Estimated by a model fitted to DFT

[estimated r²SCAN+rVV10] Fm-3m K2Te(111) on Pnma BaCu2Se2(001): W_sep = 0.6 J/m^2
[estimated r²SCAN+rVV10] Ta(100) on Nb4O5(101): W_sep = 3.24 J/m^2
[estimated r²SCAN+rVV10] Fe(100) on HgF2(110) (remark: this method failed a lab check: work of separation): W_sep = 2.94 J/m^2
[estimated r²SCAN+rVV10] AlAs(110) on SrTiO3(100): W_sep = 1.03 J/m^2
[estimated r²SCAN+rVV10] TiTc(110) on Ir2Si(010): W_sep = 5.9 J/m^2
[estimated r²SCAN+rVV10] PtCoO2(01−12)/CuAu(101) interface (remark: this method has passed no lab check, and failed one on pairs that react): W_sep = 1.91 J/m^2
[estimated r²SCAN+rVV10] MoN-ended MoN(11−20)/Pt(001) interface (remark: this method has passed no lab check, and failed one on pairs that react): W_sep = 4.18 J/m^2
[estimated r²SCAN+rVV10] La3TaO7(100) on NdB3O6(10-1): W_sep = 1.04 J/m^2
[estimated r²SCAN+rVV10] Cmce Ga(001) on Cmcm AgCuS(001) (remark: this method failed a lab check: work of separation): W_sep = 1.46 J/m^2
[estimated r²SCAN+rVV10] FeNi3(100) on SnF4(001) (remark: this method failed a lab check: work of separation): W_sep = 0.86 J/m^2
[estimated r²SCAN+rVV10] Pm-3m Sr3SnO(100) on P63mc AlN(11-20) (remark: this method failed a lab check: work of separation): W_sep = 2.21 J/m^2
[estimated r²SCAN+rVV10] TaRu(110) on FeAl3Si2(001): W_sep = 4.14 J/m^2
[estimated r²SCAN+rVV10] Pm-3m YPt3(110) on C2/m Ni3Sn4(001): W_sep = 3.38 J/m^2
[estimated r²SCAN+rVV10] Nb3B2(100) on 4H SiC(10-10) (remark: this method failed a lab check: work of separation): W_sep = 3.59 J/m^2
[estimated r²SCAN+rVV10] Ni2Si(100) on Nb3Te4(10-10): W_sep = 1.98 J/m^2
[estimated r²SCAN+rVV10] LuMg(100) on Ba3P4(010) (remark: this method failed a lab check: work of separation): W_sep = 1.88 J/m^2